Estimates for ideal, clean interfaces

Calculations on the rhombohedral ZnPtF6(01-12)/tetragonal Sr3SiO5(110) interface with ML-r2SCAN+rVV10 yield an interface separation energy of 1.3 J/m^2.

Calculations on Fm-3m LaMg3(100) on Pm-3n W(100) with ML-r2SCAN+rVV10 yield an interface separation energy of 3.6 J/m^2.

With ML-r2SCAN+rVV10, we obtain for the fcc Pd(111)/hexagonal Ni3N(11-21) interface an interface separation energy of 3.8 J/m^2.

With ML-r2SCAN+rVV10, we obtain for Pm-3m NdZn(111) on P4/mmm FePt(001) an interface separation energy of 3.7 J/m^2.

With ML-r2SCAN+rVV10, we obtain for the hcp Lu(0001)/tetragonal Nb5Se4(110) interface an interface separation energy of 2.3 J/m^2.

With ML-r2SCAN+rVV10, we obtain for P4132 Mo3Al2C(100) on Pnma Nb2C(100) an interface separation energy of 4.8 J/m^2.

Calculations on P4/mmm SrNb4O6(001) on I-42m V3S(110) with ML-r2SCAN+rVV10 yield an interface separation energy of 1.8 J/m^2.

Calculations on the cubic TbHg(100)/cubic SrZrO3(100) interface with ML-r2SCAN+rVV10 (remark: this method failed a lab check: work of separation) yield an interface separation energy of 1.7 J/m^2.